Estimated by a model fitted to DFT

Compound	Method	Remark	Work of separation [J/m2]
R-3m RbSmSe2(0001)/R-3m Bi2Te3(0001) interface	ML-r2SCAN+rVV10	-	0.32
Cmcm ZrTe5(010)/Fm-3m Na2O(111) interface	ML-r2SCAN+rVV10	this method failed a lab check: work of separation	0.27
I4/mmm La2BiO2(103)/Im-3m Li(100) interface	ML-r2SCAN+rVV10	-	1.05
P4/mmm TiAl(101)/C2/m Ga2O3(100) interface	ML-r2SCAN+rVV10	this method failed a lab check: work of separation	1.41